Rough figures, taken from calculations and perturbed at random.

For Sc substituting for Al, Ga or In at the In<sub>0.5</sub>Al<sub>0.5</sub>P/In<sub>0.5</sub>Ga<sub>0.5</sub>P(001) interface (impurity sheet density 1.55×10¹⁴ cm⁻²), the segregation energy from bulk In<sub>0.5</sub>Al<sub>0.5</sub>P expected from approximate r2SCAN is about -0.06 eV.
Using approximate r2SCAN, we find that the segregation energy from bulk GaAs for phosphorus substituted for arsenic at the interface of AlAs grown on GaAs(001) (impurity sheet density 0.78×10¹⁴ cm⁻²) is -0.09 eV.
Result for substitutional Sn on Ge or Si sites at the Ge/Si(110) interface (impurity sheet density 0.8×10¹⁴ cm⁻²), approximate r2SCAN level, energy change on moving the impurity from bulk germanium to the interface: -0.03 eV.
The entry for interstitial H at the Si<sub>0.75</sub>Ge<sub>0.25</sub>/Si(001) interface (impurity sheet density 0.84×10¹⁴ cm⁻²) (remark: the alloy is an ordered stand-in) records the approximate r2SCAN segregation energy from bulk Si<sub>0.75</sub>Ge<sub>0.25</sub> as about 0.0 eV.
Evaluating the segregation energy from bulk GaAs for B in place of Al or Ga at the interface of Al0.25Ga0.75As on GaAs(001) (1.56×10¹⁴ per cm²) with approximate HSE06 gives about 0.0 eV.
The short answer is that the approximate r2SCAN segregation energy from bulk Al<sub>0.25</sub>Ga<sub>0.75</sub>N for Be in place of Al or Ga at the interface of Al0.25Ga0.75N on GaN(0001) (2.85×10¹⁴ per cm²) is about -0.03 eV.
Result for As in place of N at the interface of AlN on GaN(0001) (2.85×10¹⁴ per cm²), approximate HSE06 level, segregation energy from bulk GaN: 0.0 eV.
Checked the approximate r2SCAN segregation energy from bulk In<sub>0.25</sub>Ga<sub>0.75</sub>As for antimony substituted for arsenic at the interface of In<sub>0.25</sub>Ga<sub>0.75</sub>As grown on GaAs(001) (impurity sheet density 0.78×10¹⁴ cm⁻²) and got about -0.07 eV.
The predicted segregation energy from bulk GaAs for substitutional Sc on the Ga or In site at the In<sub>0.25</sub>Ga<sub>0.75</sub>As/GaAs(001) heterointerface (impurity sheet density 1.56×10¹⁴ cm⁻²), using approximate HSE06, is about -0.27 eV.
Approximate HSE06 predicts the segregation energy from bulk Si<sub>0.5</sub>Ge<sub>0.5</sub> for Pb in place of Ge or Si at the interface of Si0.5Ge0.5 on Si(110) (1.19×10¹⁴ per cm²) (remark: the alloy is an ordered stand-in) to be about 0.0 eV.
Using approximate r2SCAN, we find that the segregation energy from bulk Si<sub>0.75</sub>Ge<sub>0.25</sub> for interstitial Li at the Si<sub>0.75</sub>Ge<sub>0.25</sub>/Si(001) interface (impurity sheet density 0.84×10¹⁴ cm⁻²) (remark: the alloy is an ordered stand-in) is 0.02 eV.
Applied to substitutional Mn on the Ga or In site at the In<sub>0.25</sub>Ga<sub>0.75</sub>As/GaAs(001) heterointerface (impurity sheet density 1.56×10¹⁴ cm⁻²), approximate HSE06 gives the segregation energy from bulk In<sub>0.25</sub>Ga<sub>0.75</sub>As as about 0.03 eV.
Approximate r2SCAN puts the energy change on moving the impurity from bulk silicon to the interface for interstitial Br at the Ge/Si(110) interface (impurity sheet density 1.59×10¹⁴ cm⁻²) (remark: another sort of site lies lower) at about -0.27 eV.
